These notes report only estimates from a machine-learned model of what the named methods would give, not calculations or measurements. Some random noise has been added.

For a system consisting of Br incorporated on the Se sublattice paired with Cd incorporated on the Zn sublattice in zinc-blende ZnSe (F-43m, No. 216), the ML-estimated DFT-HSE06 E_bind (neutral defects, isolated defects minus complex) is 1.3 eV.
Note on the (N_i–Pt_Ca) defect complex in cubic CaF2: pairing energy (neutral pair from neutral constituents, isolated defects minus complex) with ML-estimated DFT-HSE06 is 6.88 eV.
The short answer is that the ML-estimated DFT-HSE06 binding energy E<sub>b</sub> for neutral defects (energy released on pairing) for As on O's site next to F on O's site in MgO (Fm-3m) is 4.52 eV.
The ML-estimated DFT-HSE06 data give the pair binding energy (neutral pair from neutral constituents, isolated defects minus complex) for the (Hf_i + Vac_O) complex in bromellite (beryllium oxide) as 1.8 eV.
We consider a complex of a single iron adatom and magnesium occupying one W site at nearest-neighbour separation in WSe2 monolayer, for which the ML-estimated DFT-HSE06 binding energy (cost of moving the two defects far apart, all species neutral) is about 2.68 eV.
Based on ML-estimated DFT-HSE06, the binding energy (positive if they attract) (between neutral defects) for a defect pair of bismuth at the titanium position and zirconium at the titanium position in tetragonal SrTiO<sub>3</sub> is estimated at about 0.71 eV.
Within ML-estimated DFT-HSE06, the binding energy of the complex (neutral pair from neutral constituents, positive if bound) for the complex formed by a hydrogen interstitial defect and a phosphorus dopant on a tellurium site (Hᵢ–P_Te) in ZnTe comes to 2.43 eV.
ML-estimated DFT-HSE06 predicts the binding energy of the complex (neutral defects, positive if bound) for an aluminum interstitial complexed with titanium-site manganese (Al_i–Mn_Ti) in tetragonal TiSrO3 to be 3.6 eV.
The entry for a defect pair of boron replacing hafnium and a missing oxygen atom in monoclinic hafnium oxide records the ML-estimated DFT-HSE06 complex binding energy (isolated defects minus complex) for neutral defects as 4.36 eV.
Our ML-estimated DFT-HSE06 estimate of the pair binding energy (neutral defects, positive = bound) for a ruthenium–lithium defect pair (RuGe–LiGe) in rutile GeO2 is 2.1 eV.
The ML-estimated DFT-HSE06 functional places the pair binding energy (energy released on pairing) for neutral pair from neutral constituents for a N–F defect pair (N<sub>O</sub>–F<sub>O</sub>) in quartz-type GeO<sub>2</sub> at 3.7 eV.
Here the binding energy (neutral defects, positive if bound) for C on As's site next to F on As's site in CuAu-I ordered InGaAs2 (P-4m2, an ordered alloy) is given by ML-estimated DFT-HSE06 as 1.00 eV.
